Estimates for ideal, clean interfaces

R-3m PtCoO2(01-12) on Cmcm NbB(111)
functional: ML-r2SCAN+rVV10
ideal work of separation: 3.26 J/m2

body-centered cubic Li(110)/hexagonal ZnS(10-10) stack
functional: ML-r2SCAN+rVV10
remark: this method failed a lab check: work of separation
ideal work of separation: 1.32 J/m2

cubic Mo3Ge(100)/trigonal Pr2O2S(0001) stack
functional: ML-r2SCAN+rVV10
remark: this method failed a lab check: work of separation
ideal work of separation: 1.53 J/m2

P-3m1 Sc2C(0001) on R-3m PtTe(0001)
functional: ML-r2SCAN+rVV10
ideal work of separation: 2.24 J/m2

orthorhombic Cs2S3(010)/cubic IrP3(100) stack
functional: ML-r2SCAN+rVV10
ideal work of separation: 0.75 J/m2

rhombohedral Ni3Se2(10-11)/B3 BeTe(110) stack
functional: ML-r2SCAN+rVV10
remark: this method failed a lab check: work of separation
ideal work of separation: 0.37 J/m2

tetragonal ZrH2(101)/rhombohedral BaNiF6(11-20) stack
functional: ML-r2SCAN+rVV10
remark: this method failed a lab check: work of separation
ideal work of separation: 3.7 J/m2

Pnma PtSi(100) on P4/nmm SrHCl(001)
functional: ML-r2SCAN+rVV10
remark: this method failed a lab check: work of separation
ideal work of separation: 0.36 J/m2

α-Co2Si(100)/monoclinic HfZrO4(001) [ferroelectric hafnia (100)] stack
functional: ML-r2SCAN+rVV10
remark: this method failed a lab check: work of separation
ideal work of separation: 2.12 J/m2

cubic LaS(100)/α-Th(111) stack
functional: ML-r2SCAN+rVV10
ideal work of separation: 1.4 J/m2

rhombohedral SbI3(0001)/trigonal BeF2(10-11) stack
functional: ML-r2SCAN+rVV10
ideal work of separation: 0.19 J/m2

CsCl-type TbMg(110)/hexagonal MnAs(10-10) stack
functional: ML-r2SCAN+rVV10
ideal work of separation: 2.07 J/m2